# Values estimated by a neural network for real and hypothetical materials

Tm₃Cu₃Sb₄ (I4̄3d), T/K = 300
functional: ML-DFT (r2SCAN)
κL (isotopically pure): 2.00 W/m·K

VPd₃Zn₂ (P3̄m1)
functional: ML-DFT (r2SCAN)
ΔEf: -0.44 eV per atom

Y2Pd6Sb (P21)
functional: ML-DFT (r2SCAN)
unscreened plasma frequency: 2.85 eV

Hf₄Sc₅Te₅N (R3), point defect Vac_Te⁰, Te-rich conditions
functional: ML-DFT (r2SCAN)
ΔEf: 3.68 eV

melt-quenched amorphous Si–Ba–O (22.2 at.% Si, 16.7 at.% Ba and 61.1 at.% O)
functional: ML-DFT (r2SCAN)
remark: a learned potential made the glass
ε(0): 9.7

melt-quenched amorphous Zn–In–Te–Sn–O (40.7 at.% Zn, 2.4 at.% In, 2.4 at.% Te, 1.9 at.% Sn and 52.7 at.% O)
functional: ML-r2SCAN+rVV10
remark: a learned potential made the glass
Young's modulus: 91 GPa

La₆Cd₂Ga (P6₃mc)
functional: ML-DFT (r2SCAN)
unscreened plasma frequency: 1.61 eV

amorphous Si21Ga35Ge21Te23
functional: ML-r2SCAN+rVV10
remark: a learned potential made the glass
Young's modulus: 65 GPa